ML estimates (not simulated directly)

With ML-HSE, we obtain for monoclinic Ti2Cr3O8 (space group Cc) a below-bandgap Fresnel reflectance of 0.167. Calculations on monoclinic Ge2SnO6 (space group C2/c) with ML-HSE yield a below-bandgap Fresnel reflectance of 0.074. With ML-HSE, we obtain for AuYF6 (space group P-1) a below-bandgap Fresnel reflectance of 0.0467. Calculations on rhombohedral BaSi7P12 (space group R-3) with ML-HSE yield a below-bandgap Fresnel reflectance of 0.264. With ML-r²SCAN, we obtain for triclinic Ag2HgSnSeS3 (space group P1) a below-bandgap Fresnel reflectance of 0.235. Calculations on Sr3Al3VSi2O14 (space group P321) with ML-r²SCAN yield a below-bandgap Fresnel reflectance of 0.078. Calculations on Si2GeN4 (space group Fd-3m) with ML-HSE yield a below-bandgap Fresnel reflectance of 0.150. Calculations on CsK2RbBa2Au2O4 (space group Pnma) with ML-HSE yield a below-bandgap Fresnel reflectance of 0.104. With ML-r²SCAN, we obtain for monoclinic Y4P2Te2Se (space group C2/m) a below-bandgap Fresnel reflectance of 0.242. With ML-r²SCAN, we obtain for orthorhombic ZnLi2SnS4 (space group Fdd2) a below-bandgap Fresnel reflectance of 0.133. Calculations on CsAuTe3 (space group C2/c) with ML-HSE yield a below-bandgap Fresnel reflectance of 0.253. With ML-HSE, we obtain for Na2ZnB6O11 (space group C2/c) a below-bandgap Fresnel reflectance of 0.0469.